Properties predicted by machine learning for real and hypothetical materials:

amorphous Al69Hf15La16 oxide
functional: ML-r²SCAN with HSE06's shift
remark: a learned potential made the glass; this method failed a lab check
predicted Tauc optical gap: 6.08 eV

AlSc<sub>3</sub>As<sub>4</sub>O<sub>12</sub> (space group Pnma)
functional: ML-r²SCAN
average lattice thermal conductivity κ<sub>L</sub> at room temperature without isotope scattering (Boltzmann transport equation, r2SCAN): 3.8 W m⁻¹ K⁻¹